ML-HSE06 hybrid DFT predicts that K2CrF8 (space group C2/m) has an estimated bandgap of 2.38 eV.
ML-HSE06 hybrid DFT predicts that LiVO2F2 (space group #14) has an estimated bandgap of 4.05 eV.
ML-HSE06+D3 predicts that CuSbTeS (space group #15) has an estimated bandgap of 0.98 eV.
ML-HSE06 hybrid DFT gives scheelite-type TmNaMo2O8 (space group #82) (remark: 4f levels left out) an estimated bandgap of 4.60 eV.
ML-DD-r2SCANH with spin-orbit coupling gives MgCdTe2 (space group #122) an estimated bandgap of 2.72 eV.
ML-HSE06 hybrid DFT predicts that C15H9F5N2O2 (space group P-1) has an estimated bandgap of 3.51 eV.
ML-HSE06 hybrid DFT gives CaMgTlAgSe4 (space group #146) an estimated bandgap of 1.38 eV.
ML-GW (G0W0@r2SCAN) gives Ca15Ga4SnRhN2O33 (space group #2) an estimated bandgap of 2.05 eV.